Estimates for ideal, clean interfaces

Q: What does ML-estimated r2SCAN+rVV10 give for Pm-3m ZrRh3(100) on Fm-3m LiBr(100) (remark: this method failed a lab check: work of separation)?
A: The ideal work of separation (W_sep) is 0.94 J m⁻².